Surrogate-model predictions

Within surrogate r2SCAN, the P_Ga–V_Ga complex, q = -1 in zinc-blende GaAs is found to have an activation energy for migration of 2.71 eV.
Al in place of one Hf atom paired with B replacing a Hf atom in monoclinic HfO2 [P21/c] was studied in ML-HSE06, where its complex binding energy for total charge -4 equals -0.07 eV.
Within estimated HSE06, Li at an interstitial site immediately neighbouring one Bi atom in place of a host Si atom in diamond cubic Si is found to have a binding energy (positive if they attract) (Bi_Si(0) + Li_i(+1) + e⁻ → Bi_Si–Li_i(0)) of 0.18 eV.
S on the O site next to a Sr_Si substitution in α-quartz SiO2 was studied in ML-predicted HSE06 (remark: shallow levels aren't counted), where its transition level below conduction band (+1/0) equals 5.12 eV.
Within surrogate r2SCAN, the 0 state of the S_O–V_O complex in BeO [P63mc] (wurtzite) is found to have a migration energy of 5.19 eV.
Within ML-estimated HSE06, a complex of a B atom occupying a Zn site and interstitial N in wurtzite ZnO is found to have a binding energy for all-neutral constituents of 2.43 eV.
Within estimated HSE06, substitutional Zr on the Cd site as a nearest neighbour of the Br_Te substitutional defect in zinc-blende CdTe [F-43m] (remark: shallow levels aren't counted) is found to have an energy of the +3/+1 transition above the valence band top of 0.94 eV.
The Pd interstitial [0] in LiTaO3 (rhombohedral) was studied in ML-estimated HSE06, where its activation energy for migration equals 0.79 eV.